## YZn₄In₆ in No. 12
ML-r2SCAN results
ΔEf: -0.1 eV/atom

## a-SiO₂/a-HfO₂ (oxide layer: 75% Be + 25% Sr)
ML-r2SCAN results
remark: a learned potential made the glass; this method failed a lab check; the HfO2 is largely crystalline
ΔVth: -0.31 V

## YIr4Ti2 in P42/mnm, (211) surface
ML-RPBE results
ΔE_NH₂* (RPBE): -0.8 eV

## SrMgRhSi in P4/nmm
ML-r2SCAN results
ħω_p: 4.3 eV

## a-Al₂O₃ with a crystalline Tc₃TaN₄ overlayer
ML-r2SCAN results
remark: a learned potential made the glass; this method failed a lab check
effective work function (EWF): 4.0 eV

## ordered Ba₀.₅Ca₀.₅GeO₃(100) surface in No. 31
ML-r2SCAN results
E_surf: 1.0 J/m2

## Ra7Cr(BO3)6 in P-1, at 300 K
ML-r2SCAN+U results
isotope-pure lattice thermal conductivity (LTC): 1.0 W/m-K

## ordered Ca₁.₅Sr₁.₅SbN in No. 194, Zr_Sb, at the defect's most favorable μ limit
ML-r2SCAN+rVV10 with HSE06 band edges results
remark: further charges may be stable
formation energy (EF = Eg/2): 3.1 eV

## SiO₂–Sc₂O₃–K₂O glass (72.6 mol% SiO₂, 20.4 mol% Sc₂O₃, 7 mol% K₂O)
ML-r2SCAN+rVV10 results
remark: a learned potential made the glass
per-atom formation energy: -3.2 eV/atom

## P₂O₅–HfO₂–ZnO glass (34.2 mol% P₂O₅, 44.3 mol% HfO₂, 21.5 mol% ZnO)
ML-r2SCAN+rVV10 results
remark: a learned potential made the glass
per-atom formation energy: -2.8 eV/atom

## SnO₂ (100) [P4₂/mnm] with a CuGaSe₂ (101) [I-42d] overlayer
ML-r2SCAN+rVV10 with HSE06 band edges results
hole barrier from the film into the substrate: 2.9 eV

## Y₂Co₂In₂C(11-2) surface in No. 12
ML-r2SCAN results
E_surf: 1.2 J/m2